| crystal | space group | case | functional | surface energy γ [J/m²] |
|---|---|---|---|---|
| Na2MnCO2F6 | P-1, triclinic | (011) face | ML-r²SCAN | 0.22 |
| CuGeSeS2 | Cmcm, orthorhombic | (011) face | ML-r2SCAN+rVV10 | 0.29 |
| ordered CoIn0.5Al0.5 | P4/mmm, tetragonal | (103) face | ML-r2SCAN+rVV10 | 1.95 |
| Dy2Fe21B6 | Fm-3m | (100) surface | ML-r²SCAN | 2.26 |
| HfGe2Mo4N4 | P4/mmm, tetragonal | (201) face | ML-r²SCAN | 1.44 |
| La2Rh3IrSi4 | P-4m2, tetragonal | (112) face | ML-r²SCAN | 1.49 |
| TiNb2B6 | P6/mmm | (10-11) surface | ML-r2SCAN+rVV10 | 2.93 |
| Nb2FeRh9 | P4/mmm, tetragonal | (101) face | ML-r²SCAN | 2.69 |
| AlSi29C29N | Cm, monoclinic | (11-2) face | ML-r²SCAN | 3.14 |
| Ag4In4WO4(SeO4)7 | Cm | (20-1) surface | ML-r²SCAN | 0.36 |
| WCoB4 | P-6m2 | (21-30) surface | ML-r²SCAN | 2.96 |
| Zr4TiSnO12 | P-1, triclinic | (100) face | ML-r²SCAN | 1.26 |
| AgIn(CO3)2 | R-3, rhombohedral | (11-20) face | ML-r2SCAN+rVV10 | 0.75 |
| BaLuAgSe3 | Cmcm | (001) surface | ML-r²SCAN | 0.56 |
| AuIr2Si2 | I4/mmm, tetragonal | (105) face | ML-r²SCAN | 1.56 |
| SrCaSn | Pnma | (001) surface | ML-r2SCAN+rVV10 | 0.78 |